A fitted model's guesses (not calculations):

Sn4Os3O14 (#123); ML-HSE; estimated bandgap 1.34 eV
ZrReO4 (#109); ML-HSE; estimated bandgap 1.68 eV
Tb2Zn3Ge (#72); ML-r²SCAN; rigidity modulus 51 GPa
a-HfO2 with a CdTi metal gate; ML-r²SCAN (remark: a learned potential made the glass; this method failed a lab check); effective metal work function 3.56 eV
L21 Co2NbSn; ML-r²SCAN; plasma energy ħω_p 3.15 eV
ZrTi9Ge2O24 (I-4); ML-r²SCAN, quasi-harmonic to first order; average linear CTE at 300 K (r2SCAN) 6.4 10⁻⁶/K
GaN(000-1) with a MgRh overlayer; ML-r²SCAN with HSE06 band edges (remark: this method failed a lab check); electron barrier height 1.47 eV
MgCu2-type YPt2; ML-r²SCAN; plasma energy ħω_p 3.72 eV